{"compound": "amorphous 53La2O3·36Nb2O5·11Y2O3", "method": "ML-r²SCAN+rVV10", "remark": "a learned potential made the glass", "formation energy [eV atom⁻¹]": -3.48}
{"compound": "Ba2Mg3AlSn4", "space_group": "P-4m2, tetragonal", "method": "ML-r2SCAN", "K0 [GPa]": 41.9}
{"compound": "NaCuF3", "space_group": "P21/c", "method": "ML-r²SCAN+U+rVV10", "K0 [GPa]": 68}
{"compound": "Ti4PdIn5", "space_group": "Immm, orthorhombic", "method": "ML-r2SCAN", "ρ(300 K) [micro-ohm cm]": 59}
{"compound": "SrLaCo3O7", "space_group": "Cmm2, orthorhombic", "method": "ML-r2SCAN", "static dielectric constant ε0": 17.7}
{"compound": "Cd8Zn23MnTe32", "space_group": "P-42m, tetragonal", "method": "ML-r²SCAN+rVV10", "shear modulus G [GPa]": 20.7}
{"compound": "amorphous Si31Sb26S43", "method": "ML-r²SCAN+D3", "remark": "a learned potential made the glass", "formation energy [eV atom⁻¹]": -0.32}
{"compound": "YPd3–AlGaN2(0001) interface", "method": "ML-r2SCAN", "interface energy [J m-2]": 1.24}
{"compound": "BiInO3/LaScO3 heterostructure, (001) orientation, at the in-plane lattice constant of LaScO3", "method": "an ML model of a dielectric-dependent hybrid+SOC", "remark": "this method failed a lab check", "Ec(second layer) - Ec(first layer) [eV]": 1.90}
{"compound": "amorphous La33In8Te59", "method": "ML-r²SCAN+rVV10", "remark": "a learned potential made the glass", "density [g/cm³]": 5.97}
{"compound": "Mo", "space_group": "Im-3m, cubic", "system": "Ru in dilute solid solution", "method": "ML-r2SCAN", "heat of solution ΔH_sol from the pure element [eV]": 0.60}
{"compound": "Au8ZnIn2", "space_group": "Immm, orthorhombic", "method": "ML-r2SCAN", "K0 [GPa]": 117}
{"compound": "largely disordered AlMg on amorphous ZrO2 with 7 O/nm² between them", "method": "ML-r2SCAN", "remark": "a learned potential made the glass", "rigid work of separation [J m-2]": 3.79}
{"compound": "TiSeO3F2", "space_group": "P21/c, monoclinic", "method": "ML-HSE06", "predicted band gap [eV]": 4.56}
{"compound": "KMnTe3", "space_group": "P-1", "system": "(001) surface", "method": "ML-BEEF-vdW, on RPBE's structures", "CO adsorption energy (BEEF-vdW) [eV]": -0.08}
{"compound": "Au2SnMoS6", "space_group": "P1, triclinic", "system": "temperature: 300", "method": "ML-r²SCAN+rVV10", "isotope-pure κph at T = 300 K, averaged over directions (BTE, r2SCAN) [W m-1 K-1]": 2.31}